Surrogate-model predictions for materials that may not exist:

Calculations on Bi2GeO5 (C2/c) with ML-DFT (r2SCAN) yield a total infrared intensity of 7812 km/mol.
Calculations on Cd<sub>3</sub>Se<sub>2</sub>I<sub>2</sub> (P2<sub>1</sub>/c, No. 14) with ML-DFT (r2SCAN) yield a total infrared intensity of 863 km/mol.
Calculations on Cr<sub>3</sub>As<sub>2</sub>O<sub>4</sub>Br<sub>4</sub> (Cmce, No. 64) with ML-r²SCAN+U+rVV10 and HSE06 yield a total infrared intensity of 5600 km/mol.
With ML-DFT (r2SCAN), we obtain for PbSeO3 (P41) a total infrared intensity of 3481 km/mol.